Machine-learning estimates for possibly hypothetical materials (not first-principles results).

Calculations on TaW3Co4 in Pmmm with ML-r²SCAN yield an interband ε2 averaged over 800–2500 nm of 41.2.
With ML-r²SCAN, we obtain for ScPbTi2P4 in P2/m an interband ε2 averaged over 800–2500 nm of 20.2.